1. Au8 Cu2 Ta1 in P3̄m1: ML-r2SCAN+U plasma frequency 4.63 eV
2. Cu12 In9 Pt1 Tl2 Zn3 in C2/m: ML-r2SCAN, from the Fermi surface mean plasma frequency 5.07 eV
3. Mg1 N1 Ni2 Rh1 in P4/mmm: ML-r²SCAN plasma frequency 3.76 eV
4. Mo3Ir3N in Fd-3m: ML-r²SCAN plasma frequency 2.80 eV
5. Ge2 La2 Pd1 in I4₁/amd: ML-r²SCAN plasma frequency 1.97 eV
6. In6 Ni4 Sc1 in I4̄2m: ML-r²SCAN plasma frequency 2.64 eV
7. Rh5 Si1 Ti2 in Pbam: ML-r²SCAN plasma frequency 2.49 eV
8. Ag4 Al1 Zn15 in P4/mmm: ML-r²SCAN plasma frequency 8.23 eV
9. Al1 Ca1 Hf4 P2 in P6̄m2: ML-r²SCAN plasma frequency 3.16 eV
10. Cr3 Cu9 Ga6 Ti4 Zr9 in P1: ML-r²SCAN plasma frequency 1.54 eV
11. La2Sc2Mn15 in R-3m: ML-r²SCAN plasma frequency 1.36 eV
12. Ba4 Ga20 Sc9 Zr3 in P3̄m1: ML-r²SCAN plasma frequency 2.27 eV
13. Al1 Hf8 W2 in C2/m: ML-r²SCAN plasma frequency 2.40 eV
14. Co1 Fe4 La2 P3 in P4̄m2: ML-r²SCAN plasma frequency 1.78 eV
15. Ba3Sc2HfO9 in P-3m1: ML-r2SCAN+U plasma frequency 1.57 eV
16. Ba3 Ca1 Ni1 in Pm3̄m: ML-r2SCAN, from the Fermi surface mean plasma frequency 2.44 eV
17. Al1 Ba4 Co1 in P4/mcc: ML-r²SCAN plasma frequency 1.61 eV
18. Cu1 Hf1 K1 Se1 Te2 in Cmcm: ML-r2SCAN+rVV10 plasma frequency 0.36 eV
19. NaSi2 in P-3m1: ML-r²SCAN plasma frequency 4.54 eV
20. Ir2 Li1 Tb3 in P3̄m1: ML-r²SCAN plasma frequency 3.40 eV
21. CaLaIn3 in Cmcm: ML-r²SCAN plasma frequency 2.77 eV
22. P1 Pd3 Sc2 in Fmmm: ML-r²SCAN plasma frequency 2.84 eV
23. Pd1 Ru2 Si2 in P3̄m1: ML-r²SCAN plasma frequency 5.53 eV
24. Al1 Au2 Mo1 Pd7 in Amm2: ML-r²SCAN plasma frequency 3.36 eV